# Values estimated by a neural network for possibly hypothetical materials (not calculations)

CsSb2Cl7 (Pnma), interstitial Cl / ML-DD-RSH-CAM (remark: further charges may be stable) / (0/-1) defect level above the top of the valence band 2.20 eV
ZnO (10-10)/TiPt8 interface / ML-r2SCAN with HSE06 band edges (remark: this method failed a lab check) / Schottky barrier to the conduction band -0.03 eV
SrCo5Si2 (Immm) / ML-r²SCAN / bare plasma frequency ωpl 3.19 eV
AlGaN2 (10-10)/Ca5Sb3 interface / ML-r2SCAN with HSE06 band edges (remark: this method failed a lab check) / Schottky barrier to the conduction band 1.65 eV
CaSc2Se4 (I-42d) / ML-r2SCAN and r2SCAN+rVV10 / ε∞ 8.8
PtSrBa (R-3m, no. 166) / ML-vdW-DF-cx / heat of formation -0.58 eV atom⁻¹
GaMg3N (Pm-3m, no. 221), (111) surface / ML-r²SCAN / ΔE_H* (r2SCAN) -0.65 eV
Mo2B on 4H-SiC(000-1) / ML-r2SCAN with HSE06 band edges (remark: this method failed a lab check) / Schottky barrier to the conduction band 1.44 eV
a-C42Mg58 (ρ = 2.259 g/cm³) / ML-r2SCAN+rVV10 (remark: a learned potential made the glass) / E 91 GPa
Ni2Ru13 (P-1) / ML-r²SCAN / compression modulus 313 GPa
HgMg2Rb3GeSe6 (Pm, no. 6), (12-1) surface / ML-r²SCAN / *H2O adsorption energy ΔE from r2SCAN -0.91 eV
CaMn2Ti3 (P4/mmm, no. 123) / ML-r²SCAN / compression modulus 61 GPa
Y3Ga4Se (R-3m) / ML-r²SCAN / heat of formation -1.05 eV atom⁻¹
Cu3Se2 on InGaP2(001) / ML-r2SCAN with HSE06 band edges (remark: this method failed a lab check) / Schottky barrier to the conduction band 1.03 eV
AlN (0001)/TiS interface / ML-r2SCAN with HSE06 band edges (remark: this method failed a lab check) / Schottky barrier to the conduction band 1.63 eV
Ir8Eu4CaCs3O32 (P-4m2, no. 115) / ML-r²SCAN / compression modulus 98 GPa
amorphous Ta58Sb42 oxide / ML-r²SCAN (remark: a learned potential made the glass) / E_form -2.42 eV atom⁻¹
Nb7Sc3Ba8O25 (P3m1, no. 156) / ML-r²SCAN / heat of formation -3.18 eV atom⁻¹
amorphous Zr0.9Ga0.1O1.95 on InSb / ML-r2SCAN with hybrid band edges (remark: a learned potential made the glass; this method failed a lab check) / conduction band offset (Zr0.9Ga0.1O1.95 relative to InSb) 2.71 eV
VNi2 on AlN(0001) / ML-r2SCAN with HSE06 band edges (remark: this method failed a lab check) / Schottky barrier to the conduction band 2.93 eV
a-Y0.52Hf0.29Bi0.19O1.645 / ML-r2SCAN with HSE06's shift (remark: a learned potential made the glass; this method failed a lab check) / estimated band gap energy by the Tauc method 3.98 eV
BaLi9V6N16 (P4332), (210) surface / ML-r²SCAN / ΔE_H* (r2SCAN) -1.79 eV
KHf2As3O12 (R-3c, no. 167), missing K atom, in the growth that favours it most / ML-r2SCAN with HSE06 band edges (remark: further charges may be stable) / midgap formation energy -0.25 eV
Zn2NaP3O10 (C2/c, no. 15) / ML-r²SCAN / ε(0) 7.5